ML estimates for possibly hypothetical materials (not first-principles results)

Al₆KAs₉ (F4̄3m, no. 216) by ML-r²SCAN → incompressibility 55 GPa
VNa₃Se₄ (P2₁2₁2₁, no. 19) by ML-r2SCAN+rVV10 → E_f -1.07 eV per atom
Rh₄SrB₄ (Cmmm, no. 65) by ML-GGA-PBEsol → estimated band-gap energy 0.00 eV
amorphous SiO₂/HfO₂ with a mixed-oxide dipole layer (75% Rb, 25% Lu) by ML-r²SCAN (remark: a learned potential made the glass; this method failed a lab check; the HfO2 is largely crystalline) → change in threshold voltage -1.687 V
Na₄B₅C₅ (C2/m, no. 12) by ML-r²SCAN → plasma energy ħω_p 2.80 eV
Ag with Na in solid solution (900 K) by ML-r²SCAN → GB segregation free energy -0.23 eV
melt-quenched amorphous SiCaBOxNy (Si:Ca:B = 64:26:10, O:N = 58:42) by ML-r2SCAN+rVV10 (remark: a learned potential made the glass) → E 105 GPa
(0001) Cu₈Co surface (P3m1, no. 156) by ML-GGA-PBEsol → work function Φ 4.91 eV
Ti10Ga5Rh8N2 (Immm), (121) surface by ML-r²SCAN → surface energy per unit area 2.08 J m⁻²
a-SiO₂ with a Mo₃Pd overlayer by ML-r²SCAN (remark: a learned potential made the glass; this method failed a lab check) → effective gate work function φm,eff 4.21 eV
monolayer PbI₂ in contact with ZrSiS by ML-r2SCAN+rVV10 → unrelaxed work of adhesion 0.23 J m⁻²
Ta2Ga3Co (Amm2) by ML-r²SCAN → rigidity modulus 98 GPa
Ga₂Zn₁₄Zr₃Hf₂Y₃ (Cm, no. 8) by ML-r²SCAN → rigidity modulus 64 GPa
melt-quenched amorphous W₀.₆₃K₀.₂₁Ta₀.₁₆O₂.₃₉₅ by ML-r2SCAN+rVV10 (remark: a learned potential made the glass) → ρ 5.43 g cm⁻³
Sn₁₃Co₉Tl₂Rb (I4/mmm, no. 139) by ML-r²SCAN → estimated band-gap energy 0.00 eV
monolayer PtSe₂ in contact with In(001) by ML-r2SCAN+rVV10 → unrelaxed work of adhesion 0.51 J m⁻²
amorphous Ba58Si42 oxynitride with 17% N by ML-r2SCAN+rVV10 (remark: a learned potential made the glass) → ρ 4.66 g cm⁻³
melt-quenched amorphous La₀.₇₁Al₀.₂₄P₀.₀₅O₁.₅₅ by ML-r2SCAN+rVV10 (remark: a learned potential made the glass) → ρ 5.55 g cm⁻³
VHfN₃ (R3c, no. 161), temperature: 300 by ML-r²SCAN → mean κ_lat at room temperature with no phonon–isotope scattering (r2SCAN phonon BTE) 7.1 W/m-K
Sc4Au (I4/m), (310) surface by ML-r²SCAN → work function Φ 3.50 eV
BaSrMgSbP (Cmc21), at 300 K by ML-r2SCAN+rVV10 → κL (isotopically pure) 2.46 W/m-K
NbTiInO₆ (P4̄2₁m, no. 113) by ML-r²SCAN → incompressibility 208 GPa
bilayer PdSe by ML-r2SCAN+rVV10 (remark: this method failed a lab check) → work of separation 0.573 J m⁻²
a-La₀.₅Si₀.₅O₁.₅N₀.₁₇ deposited on monolayer WS₂ by ML-r2SCAN with hybrid band edges (remark: a learned potential made the glass; this method failed a lab check) → conduction band offset Ec(insulator) − Ec(semiconductor) 2.92 eV
(110) Zr₈Ta surface (I4/mmm, no. 139) by ML-RPBE → Ead of S using RPBE -3.46 eV
Bi₄Ga₂Ba₃ (C2/c, no. 15), V_Ba, under the most favorable growth conditions for the defect by ML-r2SCAN+rVV10 with HSE06 band edges (remark: further charges may be stable) → formation energy with the Fermi level at midgap 1.02 eV
CdMgF₄ (R3̄m, no. 166), temperature: 300 by ML-r2SCAN+rVV10 → mean κ_lat at room temperature with no phonon–isotope scattering (r2SCAN phonon BTE) 5.9 W/m-K
Mg2Co3Ga (R-3m), (01-15) surface by ML-r²SCAN → surface energy per unit area 1.69 J m⁻²
NiK₂Cl₅ (I4mm, no. 107) by ML-HSE → estimated band-gap energy 1.16 eV
Sc2TiN (P6322) by ML-PBEsol + SOC → resistivity ρ at 300 K 89 uOhm cm
melt-quenched amorphous BSiOxNy (B:Si = 69:31, O:N = 65:35) by ML-r²SCAN (remark: a learned potential made the glass) → DC dielectric constant 4.29
ZrYAs₂ (P6₃/mmc, no. 194) by ML-HSE → estimated band-gap energy 0.00 eV